| Crystal | Symmetry | Case | Functional | Remark | (+/0) CTL above the VBM [eV] |
|---|---|---|---|---|---|
| Mg3HgSe4 | Pmn21 | V on Mg's site | ML-HSE06 | further charges may be stable | 1.74 |